Estimates for ideal, clean interfaces

Within estimated r2SCAN+rVV10, Ni(001) on YOF(0001) (rhombohedral oxyfluoride structure) (remark: this method failed a lab check: a work of adhesion's change between two substrates) is found to have a separation work of 0.67 J/m2.
Within estimated r2SCAN+rVV10, fcc gold(110)/tetragonal molybdenum dioxide (001) is found to have an ideal work of separation (W_sep) of 1.46 J/m2.
tetragonal strontium tungstate (001)/hexagonal gallium nitride (11-20) was studied in estimated r2SCAN+rVV10, where its ideal work of separation (W_sep) equals 1.6 J/m2.
Within estimated r2SCAN+rVV10, Fm-3m Ag(111) on Fm-3m ScSe(100) is found to have an ideal work of separation (W_sep) of 1.06 J/m2.